Calculated results with some random noise added

| formula | symmetry | case | functional | binding energy (neutral defects, energy cost of separating the pair) [eV] |
|---|---|---|---|---|
| 4H-silicon carbide | P63mc, #186 | (S_C + v_C) complex | approximate HSE06 | 3.32 |